Estimates, from a fitted model

Figure 3. Structure of OsSiTm, whose ML-estimated Debye temperature θ_D is 243 K.
Near room temperature, the ML-estimated Debye temperature of Cd₃LaO₁₂V₄ is 444 K.
For comparison, W₀.₉₆Hf₀.₀₄Si₂ has an ML-estimated Debye temperature of 598 K.
Furthermore, AgGa₂Se₃.₉Te₀.₁ exhibits an ML-estimated Debye temperature θ_D of 222 kelvins.
The room-temperature ML-estimated Debye temperature of FeSSi is 650 kelvins.
material=ThCr2Si2-type Co₂Si₂Sm, property=ML-estimated characteristic Debye temperature, value=440 kelvin
So the ML-estimated characteristic Debye temperature of Fe₉Ga₇Zr₅ is 417 kelvins.
It is known that tetragonal P₀.₈B₂.₂Mo₅ [I4/mcm, tetragonal] has an ML-estimated Debye temperature of 529 K.
entry: hexagonal Mn₂.₃₂Fe₀.₆₈Sn [P6₃/mmc, hexagonal] | ML-estimated Debye temperature θ_D | 304 K
-- ML-estimated Debye temperature θ_D of ZnTaSb3 is 260 K